Y5Ge3 [C2/m, no. 12], one germanium and one yttrium atom with their lattice sites swapped, charge: 0 by ML-r2SCAN meta-GGA -> energy cost of swapping two nearby atoms 4.85 eV
Ti2Si2NiPd [P42/mmc, no. 131], one titanium and one nickel atom with their lattice sites swapped, charge: 0 by ML-r2SCAN meta-GGA -> energy cost of swapping two nearby atoms 1.81 eV